Learned estimates of DFT results for known or invented materials (not simulated directly).

orthorhombic Ba2ZnAs2(110) on top of trigonal SiO2(10-10) was studied in ML-r2SCAN+rVV10 with HSE06 band edges, where its VBO (Ba2ZnAs2 relative to SiO2) equals 4.72 eV.
Ba7Nb3N (Cmcm) was studied in ML-HSE06, where its estimated E_gap equals 0.00 eV.
amorphous As12Sn9Si8Se71 was studied in ML-r2SCAN+D3 (remark: a learned potential made the glass), where its formation energy equals -0.16 eV/atom.
Within ML-HSE06, C11H6AgNO4 (P-1) is found to have an estimated E_gap of 3.02 eV.
Within ML-r2SCAN, Cu as a dilute alloying solute in cubic Cr (Im-3m, cubic) is found to have a solution energy E_sol (elemental solute reference) of 0.90 eV.
Within ML-r2SCAN, monoclinic Cs2KPaS4 (P2/m, monoclinic) is found to have a CBM effective mass of 6.9 mₑ.
Within ML-DD-r2SCANH with spin-orbit coupling, orthorhombic Al2O6ScY (Pmc2_1, orthorhombic) is found to have an estimated E_gap of 7.94 eV.
sinoite-structured Si2N2O(110) with a Ta(110) overlayer was studied in ML-r2SCAN+rVV10 with HSE06 band edges, where its electron injection barrier equals 3.62 eV.
Within ML-r2SCAN with HSE06's shift, amorphous Ni62Si38 oxide (remark: a learned potential made the glass; this method failed a lab check) is found to have an estimated optical band gap (Tauc) of 4.62 eV.
Within ML-r2SCAN+rVV10, the trigonal As5STh3 (0001) surface (P-3m1, trigonal) is found to have a surface energy of 0.70 J/m^2.
amorphous Hf52Nb44W4 oxide was studied in ML-r2SCAN (remark: a learned potential made the glass), where its DC dielectric constant equals 19.3.
Within ML-r2SCAN+rVV10, Hf–La–Te–O–N glass (19.4 at.% Hf, 10.3 at.% La, 7 at.% Te, 53.9 at.% O and 9.5 at.% N) (remark: a learned potential made the glass) is found to have a dens. of 7.67 g/cm3.